Output of a DFT surrogate for known or invented materials (not calculations):

Q: What does ML-DFT-r2SCAN give for the interface between largely disordered BeZr and HfSiO4, with 7 interfacial O atoms per nm² (remark: a learned potential made the glass; this method failed a lab check)?
A: The eWF is 3.82 eV.

Task: estimate the ML-DFT-r2SCAN result for the interface between crystalline Hf3Pd and HfO2 (remark: a learned potential made the glass).
Answer: unrelaxed interfacial separation energy per unit area 4.01 J/m2

Task: estimate the ML-r²SCAN+rVV10 result for AlCuHgTe3 (C222_1, No. 20).
Answer: incompressibility 52 GPa

Q: What does ML-r²SCAN+rVV10 give for BiSb (F-43m)?
A: The me* is 0.128 m_e.

Q: What does ML-DFT-HSE06 give for InP6YZn6 (Pmc2_1, No. 26)?
A: The ε∞ is 10.9.

Q: What does ML-DFT-r2SCAN give for Na2O6PtTl2 (Pmn2_1, No. 31)?
A: The me* is 0.45 m_e.

Task: estimate the ML-r²SCAN+rVV10 result for the (041) surface of Cr4Ga2As (Pbam).
Answer: work function 4.38 eV

Task: estimate the ML-DFT-r2SCAN result for an As3MgSr(112) slab (Cmcm, No. 63).
Answer: surface formation energy 0.45 J/m2

Q: What does ML-HSE06 + SOC give for In0.375Ga0.625As/In0.5625Al0.4375P on InP(001) (remark: this method failed a lab check)?
A: The valence band offset of In0.375Ga0.625As with respect to In0.5625Al0.4375P is 0.57 eV.

Task: estimate the ML-DFT-r2SCAN result for Si(111) contacted by ScAl3, with interfacial S.
Answer: specific interfacial energy 0.48 J/m2

Task: estimate the ML-DFT-r2SCAN result for AlPt14Rh6Zn3 (P3m1, No. 156).
Answer: plasma energy 4.20 eV

Q: What does ML-DFT-r2SCAN give for AlAs2CsO7 (P-1, No. 2)?
A: The ε(0) is 7.7.

Task: estimate the ML-HSE06 + SOC result for the InxGa1−xAs (x = 0.625)–GaAs1−xSbx (x = 0.9375) heterointerface on a (001) InP substrate (remark: this method failed a lab check).
Answer: valence band offset of In0.625Ga0.375As with respect to GaAs0.0625Sb0.9375 -0.76 eV

Task: estimate the ML-DFT-r2SCAN result for CsFeMoO5 (Pnna, No. 52) (remark: without LO-TO splitting).
Answer: maximum zone-center phonon frequency (no LO-TO splitting) 948 cm⁻¹

Q: What does ML-HSE06 + SOC give for the ZnxCd1−xSe (x = 0.5625)–ZnxMg1−xSe (x = 0.4375) heterointerface on a (001) ZnSe substrate (remark: this method failed a lab check)?
A: The valence band offset of Zn0.5625Cd0.4375Se with respect to Zn0.4375Mg0.5625Se is 0.52 eV.

Task: estimate the ML-DFT-r2SCAN result for a dilute Mg impurity in bcc niobium.
Answer: enthalpy of dissolution of the solute from its elemental form 0.73 eV